Read every value below as a machine-learned estimate of what the stated method would give, not as a calculation or measurement. Some random noise has been added.

Evaluating the defect-pair binding energy for the 1NN complex of Co at a site normally held by Hf with the Re-on-Hf substitution in HfO2 (P21/c) (remark: all defects neutral) with ML-HSE06 gives 1.4 eV.
The ML-HSE06 result for the neutral complex binding energy of the B_i defect paired with interstitial C at nearest-neighbour distance in InP (F-43m) is 3.7 eV.
The ML-HSE06 pair binding strength (energy by which the neutral pair lies below its separate neutral constituents) for an extra Cu atom on the monolayer directly beside one Co atom adsorbed on the sheet in monolayer MoS2 is about 1.1 eV.
For a single Cd atom replacing Zr adjacent to Mg substituting for Zr in ZrO2, we find the ML-HSE06 binding energy (drop in energy from two distant neutral defects to one neutral pair) to be -0.6 eV.
The ML-HSE06 prediction for the neutral-pair binding energy of an interstitial Ag atom as a nearest neighbour of an extra Na atom between lattice sites in litharge-type SnO is 0.44 eV.
In this work, the binding energy for Cd occupying one Al site and a single Zn atom replacing Al on neighbouring sites in AlN (remark: all defects neutral) at the ML-HSE06 level is 1.1 eV.
For a defect pair in orthorhombic Si2N2O with an interstitial Li atom next to substitutional Ge on the N site, the defect-pair binding energy (all species neutral, positive for attraction) expected from ML-HSE06 is 3.8 eV.
The ML-HSE06 result for the neutral binding energy (referenced to the two isolated neutral defects, positive if pairing is favoured) of the nearest-neighbour pair of Cr substituting for Ti and vanadium at an interstitial site in SrTiO3 is about 4.2 eV.
